A fitted model's guesses.

At the ML-r²SCAN+rVV10 with HSE06 band edges level, a film of TaP(103) on BiO$_{2}$(100) (remark: this method failed a lab check) shows an n-type Schottky barrier of 0.57 eV. At the ML-r²SCAN with HSE06's shift level, amorphous Si64Na22Mg14 oxide (remark: a learned potential made the glass; this method failed a lab check) shows an estimated Tauc bandgap E$_{g}$ of 6.08 eV. At the ML-DFT-r2SCAN level, ZrGePt2O8 (space group F-43m) shows a high-frequency dielectric constant ε$_{∞}$ (r2SCAN) of 6.25. According to ML-r²SCAN and HSE06, Sc$_{3}$TbO$_{6}$ (space group C2) has an optical dielectric constant of 3.88. According to ML-HSE06 with spin–orbit coupling, GaAs0.4375Sb0.5625/GaAs0.5625P0.4375 on GaAs(001) (remark: this method failed a lab check) has a valence band discontinuity ΔE$_{v}$ (positive if higher in GaAs$_{0.4375}$Sb$_{0.5625}$) of 0.85 eV. At the ML-DFT-r2SCAN level, Ni$_{12}$Zn$_{4}$Ti$_{3}$GeB$_{2}$ (space group Cmmm) shows a B$_{0}$ of 192 GPa. At the ML-r²SCAN+rVV10 level, Rh(001) on MgO(001) (rock salt structure) (remark: this method failed a lab check) shows an ideal work of separation (W$_{sep}$) of 1.10 J/m^2. According to ML-r²SCAN+rVV10 with HSE06 band edges, HfS$_{3}$(001)/BiInO$_{3}$(010) has a valence band discontinuity ΔE$_{v}$ (positive if higher in HfS$_{3}$) of -0.03 eV. At the ML-r²SCAN+U level, the (0001) surface of rhombohedral HgPtF₆ (space group R-3, No. 148) (from the bulk band edges) shows an ionisation energy of 8.98 eV. At the ML-DFT-HSE06 level, Si$_{31.9}$Ta$_{4.8}$O$_{38.6}$N$_{24.7}$ glass (remark: a learned potential made the glass) shows an estimated band gap including tail states of 3.33 eV. According to ML-DFT-HSE06, KAlO2 (space group Ima2) has an estimated band gap E$_{g}$ of 5.61 eV. At the ML-r²SCAN+rVV10 level, Cd2BeTe3 (space group Cc) shows an isotope-pure κ$_{ph}$ at T = 300 K, averaged over directions (BTE, r2SCAN) of 4.2 W/(m K).